Estimates, from a fitted model

ML-estimated index of refraction:
Pb₀.₅₅₂Hg₀.₀₄₁Cd₀.₂₃₂₁Sr₀.₁₇₅F₂, 1.68
Co₂K₂O₁₂S₃, 1.59
Br₃H₄MnN, 1.79
KCu₀.₀₆Na₀.₉₄SO₄, 1.46
CoH₃O₃, 1.86
sodium zirconium hydride Na₂ZrH₆, 1.92
O₅PRbSn, 1.67
GeKO₁₀S₂Y, 1.64
Rb2Ca2Mo3O12 (space group P213), 1.70
Ca₂K₂O₁₂Se₃, 1.58
monoclinic strontium copper oxide Sr₃Cu₂O₅ (space group P2₁/c), 2.38
ScInSnO5, 2.00
F₉Fe₂GeNa, 1.42
Sc₀.₀₄Cr₀.₁₄₇Fe₀.₀₁B₂Sn₀.₉₇Ni₀.₈₃₃O₆, 1.88
B₂CF₁₁NTe₃, 1.59
Na₀.₉₇K₀.₀₃Be₄SbO₇, 1.75
tetragonal O₂RbTb (space group I4₁/amd), 1.87
orthorhombic I₃InO₂Sn₂ (space group Cmcm), 2.75
barium scandium titanium oxide Ba₃Sc₂Ti₃O₁₂, 2.17
potassium aluminum sulfide KAlS₂, 1.91
Cd₁₂Fe₈Ge₁₇O₅₈, 2.00
CaCo0.5Ga0.5O2.5, 2.00
Ag3TaI8, 2.48
LiLuSi2O6, 1.69